Surrogate-model predictions for materials that may not exist (not calculations):

| crystal | functional | electron barrier [eV] |
|---|---|---|
| Sc(0001) on MgCO3(10−14) (calcite structure) | ML-r2SCAN+rVV10 with HSE06 band edges | 1.76 |